Estimates from a network trained on simulations for known or invented materials (not first-principles results):

Formula; Theory; Interfacial energy σ [J/m²]
film of LaPb3 on CdSe(0001); ML-r2SCAN meta-GGA; -0.9
film of TiRe on BAs(001); ML-r2SCAN meta-GGA; 0.7
film of CoZn13 on 4H-SiC(000-1); ML-r2SCAN meta-GGA; 1.7
LaPd5 on Ge(111); ML-r2SCAN meta-GGA; -0.7
film of TiSe on ZnSe(110); ML-r2SCAN meta-GGA; 0.4
Pt3Te4 on In2AsP(110); ML-r2SCAN meta-GGA; 0.4
Os on F-terminated diamond(001); ML-r2SCAN meta-GGA; -0.5
film of La2Ni3 on Si(111); ML-r2SCAN meta-GGA; -1.4
film of VIr3 on AlAs(110); ML-r2SCAN meta-GGA; 1.1
film of MoPt2Si3 on GaP(110); ML-r2SCAN meta-GGA; 0.9
film of HfNi2Si2 on GaP(110); ML-r2SCAN meta-GGA; 1.1
film of ZrSi on β-Ga2O3(-201); ML-r2SCAN meta-GGA; -2.3
TaB on CdSe(10-10); ML-r2SCAN meta-GGA; 1.7
HfPd3 on ZnSe(110); ML-r2SCAN meta-GGA; 1.2
film of YB12 on Ga2AsSb(001); ML-r2SCAN meta-GGA; 1.5
film of ZrB2 on AlGaSb2(001); ML-r2SCAN meta-GGA; 1.9
film of ErH2 on AlP(110); ML-r2SCAN meta-GGA; 0.3
YRh2 on GaN(10-10); ML-r2SCAN meta-GGA; 0.9
film of WNi4 on Ga2AsP(110); ML-r2SCAN meta-GGA; 0.7
ZrIr2 on GaSb(001); ML-r2SCAN meta-GGA; 0.8
film of Ag3Sb on InGaP2(001); ML-r2SCAN meta-GGA; 0.5
NiAs on BAs(110); ML-r2SCAN meta-GGA; 1.3
film of WC on AlGaAs2(110); ML-r2SCAN meta-GGA; 2.6
film of VAu2 on AlGaAs2(001); ML-r2SCAN meta-GGA; 0.7